Estimates, from a fitted model

ML-estimated direct gap [electronvolts]:
LuAgSe2 = 2.12
Fe0.19As1.81O3 = 2.80
NaIn3Ge2S7 = 2.54
Nb0.6Hf0.5N0.4O1.5 = 1.70
kesterite BeCu2SnSe4 = 1.30
CuPbS2 = 0.83
Cs2CdS1.8Se0.2 = 3.42
Si0.026Te0.966Sn0.008 = 0.59
K2Be9PdN8 = 2.52
Sn0.85In0.15S [No. 62] = 1.37
Ba7Nb2O12 [No. 67] = 4.08
Ta0.64Hf0.5N0.36O1.5 = 1.45
SrBi2O4 = 3.39
Na2ZrO3 = 5.64